Estimates, from a fitted model

Columns: ML-estimated fundamental band gap [eV]; ML-estimated shear modulus μ [gigapascals]
CrSeCl, 1.4 19.0
Mg0.02Cd0.98Br2, 4.7 10.1
CdI0.7Cl1.3, 4.5 9.9
Nb2ZnCl12, 3.0 7.4
Gd5Ti2Cr3O16, 2.5 96
LiIn0.75Ga0.25Te2, 1.8 11.7
Ba3BrO8S3, 5.1 21.2
CrBi0.8Sb0.2O3, 1.7 73
Gd0.98Eu0.01Tb0.01Al0.8Sb0.2O3, 5.3 98
Tl3TaO4, 2.8 11.4
ordered As0.75P0.25In, 0.59 30.2
Mn3Te3O10, 3.0 42.6
Na0.98Ag0.02In5S8, 2.2 21.7
Nd7TaO13, 4.4 65
Eu2BeSb2, 0.55 29.1
Ca1.25Ba0.75Bi2O5, 3.1 27.3
CaRu2S6, 0.8 62
Ag7As3S11, 1.8 12.6
Na2GeSrTe4, 1.4 10.2
AgAsPtSe2, 0.54 25.1
triclinic Pr3CBr4.75Cl0.25 [P-1], 0.9 13.8
Ge0.05Ba4.95Al2S8, 3.5 23.6
CsNb3Se2O12, 3.5 31.9
monoclinic Sr4EuBi3O10 [Cm], 2.6 34.8